Calculated results with some random noise added

| Formula | Space group | Case | Theory | Remark | Result |
|---|---|---|---|---|---|
| 4H-SiC | P63mc | C on Si's site next to vanadium (V, which isn't a vacancy) on Si's site | approximate DFT-HSE06 | - | binding energy of the complex ((C_{Si}–vanadium_{Si})[0] from C_{Si}[0] + vanadium_{Si}[0], > 0 is attractive) 0.2 eV |
| monoclinic HfO2 | - | nitrogen–carbon defect pair (N_{O}–C_{O}) | approximate DFT-HSE06 | C_O–N_O(+7) may not be converged; the host may rearrange around C_O–N_O(+5); a level of C_O–N_O may be missing | ε(7+/5+) − E_v 0.64 eV |
| theta-Al2O3 | - | vacancy–magnesium defect pair (V_{Al}–Mg_{Al}) | approximate DFT-HSE06 | Mg_Al–v_Al can rearrange into a lower defect | ε(-/2-) − E_v 1.26 eV |